Surrogate-model predictions

## 3C-SiC, one Fe atom in an interstitial position paired with B on the Si sublattice at nearest-neighbour distance
ML-predicted HSE06 results
binding energy (positive if they attract) (B_Si(0) + Fe_i(+2) → B_Si–Fe_i(+2)): 2.3 eV

## α-quartz SiO2, one As atom in place of a host O atom immediately neighbouring a single Ga atom replacing Si
ML-estimated HSE06 results
neutral-state association energy: 3.47 eV

## wurtzite GaN, As-on-N substitution in the first coordination shell of Ag substituting for Ga
ML-estimated HSE06 results
binding energy of the complex formed via Ag_Ga(+1) + As_N(+1) + 2 h⁺ → Ag_Ga–As_N(+4): 1.85 eV

## Hf0.5Zr0.5O2 in hafnia's polar orthorhombic form, with Hf and Zr in alternate (001) planes, C_Zr-K_Hf pair
estimated HSE06 results
binding energy (positive if they attract) (C_Zr(0) + K_Hf(0) → C_Zr–K_Hf(0)): 2.24 eV

## diamond cubic Si (space group Fd-3m), extra, interstitial silicon atom paired with a Si_i interstitial
ML-HSE06 results
binding energy (positive if they attract) (Fermi level at the conduction band's bottom): 3.55 eV

## CuAu-I ordered InGaAs2, S-on-As substitution adjacent to a single K atom replacing Ga, an ordered alloy
surrogate HSE06 results
binding energy of the +1 complex: 0.76 eV

## cubic BN, complex of O substituting for N and Zr occupying one B site at nearest-neighbour separation
estimated HSE06 results
neutral-state association energy: 2.98 eV

## hexagonal La2O3, substitutional B on the La site next to the Si-on-O substitution
surrogate HSE06 results
complex binding energy for total charge -2: 2.11 eV

## wurtzite AlN (space group P63mc), Zr on Al's site next to interstitial Fe
ML-predicted HSE06 results
binding energy (positive if they attract) (Zr_Al(0) + Fe_i(0) → Zr_Al–Fe_i(0)): 0.84 eV

## monoclinic HfO2, Al-on-Hf substitution paired with an extra Mn atom between lattice sites at nearest-neighbour distance
ML-estimated HSE06 results
defect-pair binding energy for Al_Hf(-1) + Mn_i(0) → Al_Hf–Mn_i(-1): 0.75 eV

## wurtzite ZnO, one C atom in place of a host O atom and Si on the O sublattice on neighbouring sites
estimated HSE06 results
binding energy for C_O(-1) + Si_O(0) → C_O–Si_O(-1): 1.03 eV

## beta-Ga2O3 (space group C2/m), B on Ga's site next to Li on Ga's site
surrogate HSE06 results
binding energy associated with B_Ga(0) + Li_Ga(-1) → B_Ga–Li_Ga(-1): 0.51 eV